Learned estimates of DFT results for materials that may not exist:

crystal; symmetry; case; method; remark; result
InAs0.875Sb0.125/Al0.875Ga0.125Sb on InAs(001); -; -; ML-HSE06 + SOC; this method failed a lab check; conduction-band edge of Al0.875Ga0.125Sb above that of InAs0.875Sb0.125 1.35 eV
amorphous Al0.56Ge0.23Na0.14Ti0.07O1.51; -; -; ML-r2SCAN+rVV10; a learned potential made the glass; mass density ρ_m 3.41 g cm⁻³
orthorhombic YAlC; Cmcm; (021) surface; ML-r2SCAN+rVV10; -; surface energy per unit area 1.69 J/m2
monoclinic Ca2Zr5C7; C2/m; -; ML-r2SCAN meta-GGA; -; electron-phonon resistivity at 300 K 60 μΩ cm
triclinic C22H34Al2N2; P-1; -; ML-r2SCAN+rVV10; -; formation energy -0.10 eV per atom
tetragonal ordered CdGe0.5Si0.5P2; I-4; thallium dopant on a cadmium site, in the growth that favours it most; ML-r2SCAN with HSE06 band edges; further charges may be stable; energy of defect formation with the Fermi level at the gap centre 0.51 eV
BeIn4Se7; C2; N on Se's site; ML-r2SCAN with HSE06 band edges; further charges may be stable; (−/0) defect level above the top of the valence band 0.45 eV
MoN/Ge(100); -; -; ML-r2SCAN meta-GGA; -; interfacial energy per unit area (γ_int) -2.06 J/m2
amorphous Sb39La38Sc23 oxynitride with 31% N; -; -; ML-r2SCAN meta-GGA; a learned potential made the glass; energy of formation -2.24 eV per atom
Hg0.5Zn0.0625Cd0.4375Se0.4375Te0.5625/In0.625Al0.375Sb on InAs(001); -; -; ML-HSE06 + SOC; this method failed a lab check; conduction-band edge of In0.625Al0.375Sb above that of Hg0.5Zn0.0625Cd0.4375Se0.4375Te0.5625 1.06 eV
triclinic CaHgAs2Se6; P-1; -; ML-r2SCAN+rVV10; -; hole effective mass 1.33 m_0
Hf2Si; I4/mmm; -; ML-HSE06 hybrid DFT; -; predicted band gap 0.00 eV
triclinic RbVWO6; P-1; -; ML-r2SCAN meta-GGA; -; hole effective mass 5.7 m_0
amorphous La0.56Ta0.22Al0.12Zr0.1O1.77; -; -; ML-r2SCAN meta-GGA; a learned potential made the glass; zero-frequency dielectric constant 22.1
orthorhombic LaZn3Ge; Cmcm; -; ML-r2SCAN meta-GGA; -; electron-phonon resistivity at 300 K 27.8 μΩ cm
I-42d ZnSnSb2(110) on Fm-3m K2Se(110); -; -; ML-r2SCAN+rVV10 with HSE06 band edges; -; valence-band edge of ZnSnSb2 above that of K2Se 2.07 eV
interface between Tc3Cu and a-SiO2; -; -; ML-r2SCAN meta-GGA; a learned potential made the glass; W_sep (unrelaxed) 0.95 J/m2
CoAl(110) on SrMoO4(112) (scheelite structure); -; -; ML-r2SCAN+rVV10; this method failed a lab check; W_sep 0.84 J/m2
In0.5Ga0.5As0.9375Sb0.0625/GaSb on In0.25Al0.75As(001); -; -; ML-HSE06 + SOC; this method failed a lab check; conduction-band edge of GaSb above that of In0.5Ga0.5As0.9375Sb0.0625 0.75 eV
ThTi6N2; P1; (100) surface; ML-r2SCAN meta-GGA; -; work function 3.38 eV
CuAlS2; P-4m2; Mg on Cu's site; ML-r2SCAN with HSE06 band edges; further charges may be stable; (0/+) defect level above the top of the valence band 2.64 eV
NASICON-type NaHf2(AsO4)3; -; niobium dopant on a hafnium site, in the growth that favours it most; ML-r2SCAN with HSE06 band edges; further charges may be stable; energy of defect formation with the Fermi level at the gap centre 1.19 eV
TiSi2/ZnO(0001); -; -; ML-r2SCAN meta-GGA; -; interfacial energy per unit area (γ_int) -1.66 J/m2
monoclinic ordered CaSe0.2S0.8; C2/m; -; ML-r2SCAN and r2SCAN+rVV10; -; ε_∞ 4.69